ML estimates for possibly hypothetical materials.

GeAsSe (001) [Pnna] on a BaSnO3 (110) [Pm-3m] substrate, coincidence cell 4 by ML-r2SCAN+rVV10 with HSE06 band edges => valence band offset ΔE_v (positive if lower in BaSnO3) 1.6 eV
F-43m SiC(110) on I41/a BaWO4(101) by ML-r2SCAN+rVV10 with HSE06 band edges => valence band offset ΔE_v (positive if lower in BaWO4) 3.1 eV
CoCr2O4 (100) [Fd-3m] on a TmOI (001) [P4/nmm] substrate by ML-r2SCAN+rVV10 with HSE06 band edges (remark: 4f levels left out) => valence band offset ΔE_v (positive if lower in TmOI) -0.3 eV
I-42m Ag2BaGeS4(110) on Pnma LaAsTe(101) by ML-r2SCAN+rVV10 with HSE06 band edges => valence band offset ΔE_v (positive if lower in LaAsTe) -0.4 eV